Estimates from a network trained on simulations.

Task: estimate the ML-r2SCAN result for a (103)-oriented surface of orthorhombic Al1 Co1 O4 Zn1 (space group Imma, No. 74).
Answer: VBM depth below vacuum 5.35 eV

Task: estimate the ML model of a learned potential result for amorphous silicon aluminum tantalum oxynitride (Al/(Si+Al+Ta) = 0.21, Ta/(Si+Al+Ta) = 0.2, N/(N+O) = 0.32).
Answer: density ρ 3.89 g/cm^3

Task: estimate the ML-r2SCAN with HSE06's shift result for amorphous Se0.85As0.1Na0.05 (remark: a learned potential made the glass; this method failed a lab check).
Answer: estimated Tauc bandgap E_g 1.45 eV

Task: estimate the ML-r2SCAN result for the 6H-SiC (0001)–Mo3Ga interface.
Answer: interfacial energy σ 2.21 J/m^2

Q: What does ML-r2SCAN+rVV10 give for monoclinic Ag2 Cs2 Hf1 Si1 Te6 (space group P21/m, No. 11)?
A: The E_form is -0.70 eV/atom.

Q: What does ML-BEEF-vdW, on RPBE's structures give for a (0001)-oriented surface of hexagonal C2 Gd1 In2 V2 (space group P63/mmc, No. 194)?
A: The BEEF-vdW adsorption energy of OH is -0.74 eV.

Task: estimate the ML-r2SCAN+rVV10 result for monoclinic Hf1 La3 (space group P21/m, No. 11).
Answer: compression modulus 33.2 GPa

Task: estimate the ML-r2SCAN result for trigonal Cd1 Mg2 Sb2 (space group P3m1, No. 156) (evaluated at temperature T = 300 K).
Answer: κ_lat without phonon-isotope scattering 0.85 W/m-K

Task: estimate the ML-r2SCAN+rVV10 result for a (310)-oriented surface of tetragonal Cs2 Hg1 Se4 Ti1 (space group I-42m, No. 121).
Answer: surface energy per unit area 0.33 J/m^2

Q: What does ML-r2SCAN give for the (131) surface of Sc2SSe2 (space group C2/m)?
A: The VBM depth below vacuum is 5.61 eV.

Task: estimate the ML-r2SCAN+U result for monoclinic KVPO4·H2O (space group Pc, No. 7).
Answer: hole eff. mass 14.4 m₀

Task: estimate the ML-r2SCAN+rVV10 result for the cubic ZrO2 (111)/MnSe (100) interface (remark: this method failed a lab check).
Answer: ideal work of separation 0.94 J/m^2

Task: estimate the ML-r2SCAN+rVV10 result for Pnma CaTiO3(100) on Cmcm TaB(001) (remark: this method failed a lab check).
Answer: ideal work of separation 2.25 J/m^2

Q: What does ML-r2SCAN give for a neutral Cu vacancy in CuBeSe2 (space group I-42d) (Cu-rich)?
A: The energy of formation is 1.49 eV.

Task: estimate the ML-r2SCAN+rVV10 result for the Dy2O2Te (101)/YbIn (110) interface (remark: this method failed a lab check).
Answer: ideal work of separation 1.14 J/m^2

Task: estimate the ML-r2SCAN+rVV10 result for amorphous Ti0.48Sr0.38Nb0.11Ga0.03O1.66 (remark: a learned potential made the glass).
Answer: density ρ 4.25 g/cm^3

Task: estimate the ML-r2SCAN+rVV10 with HSE06 band edges result for monolayer SnSe supported on W (100) (remark: this method failed a lab check).
Answer: n-SBH 0.67 eV

Q: What does ML-r2SCAN with HSE06 band edges give for a manganese atom occupying a tantalum lattice site in tetragonal Na5 O5 Ta1 (space group P-42m, No. 111) (remark: further charges may be stable)?
A: The E(+1/0) - E_VBM is 1.10 eV.

Q: What does ML-r2SCAN+rVV10 give for the Ag (110)/B2O3 (01-11) interface (remark: this method failed a lab check)?
A: The ideal work of separation is 0.33 J/m^2.

Q: What does ML-r2SCAN+rVV10 give for amorphous Al0.73Mg0.19Hf0.08O1.45 (remark: a learned potential made the glass)?
A: The elastic modulus is 149 GPa.

Task: estimate the ML-r2SCAN+rVV10 result for I-42m Cu2CdGeTe4(001) on Pbcn MgTe2O5(010) (remark: this method failed a lab check).
Answer: ideal work of separation 0.35 J/m^2

Task: estimate the ML-r2SCAN result for tetragonal N6 Sr3 W2 (space group I4/mmm, No. 139).
Answer: compression modulus 136 GPa

Q: What does ML-r2SCAN+U and HSE06 give for orthorhombic Cu4 K2 O3 (space group Immm, No. 71)?
A: The static dielectric constant ε_0 is 6.47.

Q: What does ML-r2SCAN give for a neutral platinum monovacancy in tetragonal Fe1 Pt6 Zr1 (space group P4/mmm, No. 123) (Pt-rich limit)?
A: The energy of formation is 1.57 eV.